formula	space group	system	method	remark	result
interface between La3Sb and a-HfO2, interfacial oxygen 2 nm⁻²	-	-	ML-DFT (r2SCAN)	a learned potential made the glass	unrelaxed W_sep 3.40 J/m^2
Lu2Zn4HfO4S5	I-4m2	-	ML-DFT (r2SCAN)	-	effective mass of holes 1.09 m0
NaClF6	C2/m, No. 12	(20-1) face	ML-r²SCAN+rVV10	-	surface energy σ 0.17 J/m^2
amorphous Si72Ta16Al12 oxynitride with 33% N	-	-	an ML model of a learned potential	-	mass density 3.59 g/cc
amorphous Zr–Sn–O (18.7 at.% Zr, 14.7 at.% Sn and 66.7 at.% O)	-	-	ML-r²SCAN+rVV10	a learned potential made the glass	formation energy per atom -2.81 eV/atom
KAu11Ga20	P4/mmm, No. 123	-	ML-r²SCAN+rVV10, from the Fermi surface	-	average Drude plasma frequency 5.40 eV
ordered Hf0.25Zr0.75O2	P1, No. 1	Ta dopant on a Zr site (Ta_{Zr}), at the allowed chemical potentials that minimize its formation energy	ML-r²SCAN with HSE06 band edges	further charges may be stable	defect formation enthalpy with the Fermi energy at midgap -0.94 eV
SrTi0.25Hf0.75O3/silver tantalate interface on a (001) YLuO3 substrate	-	-	an ML model of a dielectric-dependent hybrid + SOC	this method failed a lab check	valence band discontinuity ΔEv (positive if higher in SrHf0.75Ti0.25O3) -0.81 eV
HfTi2	P6/mmm	(10-12) surface	ML-DFT (r2SCAN)	-	workfunction 3.55 eV
amorphous BCN (atomic ratio B:C:N = 21:51:28, density 1.827 g/cm³)	-	-	ML-r²SCAN+rVV10	a learned potential made the glass	formation energy per atom -0.13 eV/atom
PrCd (110)/tetragonal zirconia (001) contact	-	-	ML-r²SCAN+rVV10 with HSE06 band edges	this method failed a lab check; 4f levels left out	Schottky barrier height for electrons 0.83 eV
ScRh2Si2	I4/mmm	-	ML-DFT (r2SCAN)	-	shear modulus μ 89 GPa
Al0.5Ga0.5As0.3125P0.6875/gallium phosphide interface on a (110) AlAs0.625P0.375 substrate	-	-	ML-HSE06 + SOC	this method failed a lab check	conduction band discontinuity ΔEc (positive if higher in GaP) 0.04 eV
NaSm3Ti2Sb2Te14	P2/c	-	ML-DFT (r2SCAN)	4f levels left out	predicted electronic band gap 0.00 eV
CsAg	Pm-3m, No. 221	-	ML-DFT (r2SCAN)	without LO-TO splitting	highest Γ-point phonon frequency 105 cm^-1
ZrN	Pnma	-	ML-hybrid DFT (HSE06)	-	predicted electronic band gap 0.00 eV